Compound  Symmetry  System  Theory  Result
Mn6NiSb18Ir2  P-43m, no. 215  (110) facet  ML-r2SCAN meta-GGA  E_ads(H) from r2SCAN -0.1 eV
RuMg8  I4/mmm, no. 139  (101) facet  an ML model of the study of adsorption in HSE06 (starting from r2SCAN's structures)  HSE06 adsorption energy of N -0.8 eV
Ti3Ge  P4_2/n, no. 86  (110) facet  ML-RPBE  energy of oxygen adsorption with the revised Perdew–Burke–Ernzerhof (RPBE) functional -2.5 eV
Al20V2Pr  Fd-3m, no. 227  (110) facet  ML-RPBE  energy of chlorine adsorption with the revised Perdew–Burke–Ernzerhof (RPBE) functional -1.6 eV
LiInO2  R-3m  (0001) surface  an ML model of the study of adsorption in HSE06+D4 (starting from r2SCAN's structures)  O adsorption energy (HSE06+D4) 3.6 eV
Ba2Au2Bi  Immm  (103) surface  ML-RPBE  adsorption energy of HCOO calculated with the RPBE functional -2.3 eV
CaNi4P3  Pnma  (410) surface  ML-r2SCAN meta-GGA  E_ads(O) from r2SCAN -0.7 eV
V2TiZnO8  R-3m, no. 166  (02-21) facet  ML-r2SCAN meta-GGA  E_ads(F) from r2SCAN 1.5 eV
Au7U  I4/mmm, no. 139  (114) facet  ML-RPBE  energy of hydrogen adsorption with the revised Perdew–Burke–Ernzerhof (RPBE) functional 0.2 eV
Ni20Al3Hg6  Fm-3m  (110) surface  ML-RPBE  energy of hydrogen adsorption with the revised Perdew–Burke–Ernzerhof (RPBE) functional -0.5 eV
Sn6Cu47Pd  P-6, no. 174  (0001) facet  ML-RPBE  energy of hydrogen adsorption with the revised Perdew–Burke–Ernzerhof (RPBE) functional -0.1 eV
Sc2NF  R-3m, no. 166  (0001) facet  ML-RPBE  adsorption energy of OH calculated with the RPBE functional -2.1 eV